ML estimates for real and hypothetical materials (not simulated directly):

With ML-DFT (r2SCAN), we obtain for Sr2Al4VGe3Au6 in I4/mmm a cohesive energy of 3.93 eV atom⁻¹.